# Learned estimates of DFT results for known or invented materials

an ML model of a dielectric-dependent hybrid + SOC gives the junction between β-(AlxGa1−x)2O3 (x = 0.375) and β-Al0.75In0.5Ga0.75O3, (001) orientation, at the in-plane lattice constant of β-Ga2O3 (remark: this method failed a lab check) a valence-band offset (β-Al0.75Ga1.25O3 minus β-Al0.75In0.5Ga0.75O3) of -0.18 eV.

ML-r²SCAN predicts that Co2RuAl(110) (P4/mmm, #123) has an electron work function of 4.84 eV.

ML-r²SCAN gives a single nitrogen impurity atom in Ag an enthalpy of dissolution of the solute from its elemental form of 2.74 eV.

ML-r²SCAN gives Be3Zn3Si2Pt8 (P4bm, #100) an elastic shear modulus of 78 GPa.

ML-r²SCAN predicts that Ti2Fe4GaZr(101) (P4/mmm, #123) has an electron work function of 3.68 eV.

ML-HSE gives K3YP2S8 (P-31m, #162) an estimated energy band gap of 3.15 eV.

ML-r2SCAN with hybrid band edges predicts that 4H-SiC with an amorphous Nb0.5Ti0.5O1.93N0.21 overlayer (remark: a learned potential made the glass; this method failed a lab check) has a conduction-band offset (Nb0.5Ti0.5O1.93N0.21 minus 4H-SiC) of -0.50 eV.

ML-GGA-PBEsol predicts that Lu4Ta2Ga2O9 (Cmcm, #63) has an intrinsic resistivity at 300 K of 40.4 micro-ohm cm.

ML-r²SCAN gives Ti4YC5(0001) (R-3m, #166) an electron work function of 2.83 eV.

ML-r²SCAN predicts that Ca3NdDyCo3 (Pmma, #51) has an elastic shear modulus of 20.1 GPa.

ML-HSE gives Rb2SrCl4(011) (Pbam, #55) (from the bulk band edges) a VBM depth below vacuum of 7.19 eV.

ML-r²SCAN predicts that Li2Ho2SiGeO8 (Pnma, #62) has a static dielectric constant of 9.9.